# Values estimated by a neural network for real and hypothetical materials (not first-principles results)

When cubic Pt(100) on rhombohedral CuInO<sub>2</sub>(01-12) is calculated with ML-r2SCAN+rVV10 (remark: this method failed a lab check), the work of separation is 1.89 J/m².